Estimated by a model fitted to DFT

{"formula": "tetragonal Sn(110) on top of orthorhombic KAuO₂(011)", "xc": "ML-r²SCAN+rVV10", "remark": "this method failed a lab check: work of separation", "work of separation (WoS) [J/m^2]": 0.62}